Estimated by a model fitted to DFT

ML-estimated r²SCAN+rVV10 run on α-Al(111)/cubic ZrIr₃(111) junction finished: work of separation = 4.9 J/m²